Approximate values: calculated results with some random noise added.

The predicted E_seg (from bulk Ge) for the F interstitial at the interface between Ge and the Si(110) substrate (1.59×10¹⁴ per cm²), using approximate HSE, is -0.08 eV.
Entry for the Si0.75Ge0.25/Si(110) heterojunction with O incorporated interstitially at the interface (0.6×10¹⁴ per cm²) (remark: the alloy is an ordered stand-in): approximate r²SCAN E_seg (from bulk Si) = -0.09 eV.
The approximate r²SCAN functional places the impurity segregation energy (interface minus bulk GaN) for interfacial Al occupying Ga or In lattice sites in the In0.25Ga0.75N/GaN(0001) heterostructure (0.71×10¹⁴ per cm²) at about -0.07 eV.
For the GaAs/Ge(110) heterojunction with B replacing an interfacial Ge atom (1.46×10¹⁴ per cm²), the E_seg (from bulk Ge) expected from approximate HSE is about 0.1 eV.
For the impurity segregation energy (interface minus bulk Si0.5Ge0.5) of the Si0.5Ge0.5/Si(001) heterojunction with F incorporated interstitially at the interface (0.84×10¹⁴ per cm²) (remark: the alloy is an ordered stand-in), approximate r²SCAN yields about 0.0 eV.
In approximate HSE, the E_seg (from bulk Si) associated with the GaP/Si(001) heterojunction with As replacing an interfacial Si atom (1.69×10¹⁴ per cm²) is about -0.13 eV.
At the approximate HSE level, the impurity segregation energy (interface minus bulk GaAs) for the Al0.25Ga0.75As/GaAs(001) heterojunction with an interfacial Bi_As defect (1.56×10¹⁴ per cm²) is about 0.11 eV.
The approximate HSE functional places the E_seg (from bulk Si) for substitutional S on Ge or Si sites at the Si0.5Ge0.5/Si(111) interface (1.95×10¹⁴ per cm²) (remark: the alloy is an ordered stand-in) at about -0.07 eV.
What does approximate r²SCAN give for the E_seg (from bulk Ge) of the Li interstitial at the interface between Ge and the Si(001) substrate (0.84×10¹⁴ per cm²)? -0.10 eV.
In the approximate HSE description of In0.25Ga0.75As on GaAs(001) with F incorporated interstitially at the interface (1.56×10¹⁴ per cm²), the impurity segregation energy (interface minus bulk In0.25Ga0.75As) is about 0.01 eV.
The impurity segregation energy (interface minus bulk GaAs) obtained with approximate r²SCAN for O in place of As at the interface of Al0.25Ga0.75As on GaAs(001) (0.78×10¹⁴ per cm²) is -0.52 eV.
Using approximate r²SCAN, we find that the E_seg (from bulk Ge) for interstitial chlorine at the interface of germanium grown on (001)-oriented Si0.25Ge0.75 (1.59×10¹⁴ per cm²) (remark: another sort of site lies lower; the alloy is an ordered stand-in) is -0.1 eV.
Modelling interfacial Si occupying Al or Ga lattice sites in the Al0.25Ga0.75As/GaAs(001) heterostructure (0.78×10¹⁴ per cm²) with approximate r²SCAN, one finds that the impurity segregation energy (interface minus bulk GaAs) is about 0.08 eV.
The impurity segregation energy (interface minus bulk In0.5Ga0.5As) that approximate r²SCAN assigns to an interfacial Mn impurity occupying the Al, Ga or In site in the In0.5Al0.5As-on-In0.5Ga0.5As(001) heterostructure (1.44×10¹⁴ per cm²) is about 0.07 eV.
